Surrogate-model predictions for possibly hypothetical materials (not simulated directly)

| Crystal | Functional | Remark | Work of separation per unit area [J/m2] |
|---|---|---|---|
| Aem2 Ta3S2(010) on P63/mmc Ti3AlC2(0001) | ML-r2SCAN+rVV10 | this method failed a lab check | 2.64 |